Estimates, from a fitted model

# ML-estimated band gap [electronvolts]; ML-estimated static permittivity
Sr0.24Ca2.76GeO (Imma) = 0.83, 27
CaMnOSe = 2.62, 12
InBi3TeO9 = 2.79, 33
Li2.4K0.6TaB0.076O4.115 = 4.87, 11
Al0.04O2Sn0.96 = 3.94, 13
Pb0.9Sr0.1S = 0.91, 140
Li0.1Zn0.9Ge1.65Ga0.35N3 = 3.16, 10
In0.9Ga0.1As = 0.48, 15
Ti(SO4)2 (P213) = 3.37, 14
trigonal ErGdSeO2 (P-3m1) = 3.47, 16
H8AuC2S2O0.1Br0.9N4 = 2.85, 5.3
NaPr(Te2O5)2 = 3.76, 18
NaGeAs = 0.89, 15
K1.82Cu1.18PS4 = 2.58, 8
La0.05TbPr0.95O3 = 4.87, 24
tetragonal LiZnPSe2.8S1.2 (I-4) = 2.67, 9
Al1.4Ga0.6O3 = 7.17, 11
BiOCl0.975Br0.025 = 3.31, 46
Eu(BiS2)2 = 1.01, 38
Ba3SnO4 = 3.04, 24
Li2Ni(MoO4)2 = 2.58, 10
KIn3Se5 = 2.09, 11
Sn(AgSe)3 = 1.33, 21
B2MnO5Sr = 4.21, 9
Rb2NaFeI6 (Fm-3m) = 1.69, 7.4
LaRbSe4 = 1.77, 11
AlTl2Sb10PSe20 = 1.17, 58
Al0.95Ga0.05As0.88P0.12 (F-43m) = 2.17, 10
BaGa3.2In0.8Se7 = 2.56, 12
orthorhombic Li2CdSnS3.9Se0.1 (Pmn2_1) = 2.87, 7.8
RbBaF3 = 9.91, 8
GaSiTe = 1.47, 11